Surrogate-model predictions

| Formula | System | Method | Remark | (2+/+) charge transition level below the CBM [eV] |
|---|---|---|---|---|
| monoclinic zirconium(IV) oxide | Be_Zr–Ta_Zr complex | ML-predicted hybrid DFT (HSE06) | shallow levels aren't counted | 4.59 |